Surrogate-model predictions (not simulated directly):

When ZnSi6Sn2N6 [No. 123] is calculated with ML-r²SCAN, the phonon-limited resistivity at 300 K is 23.8 μΩ cm.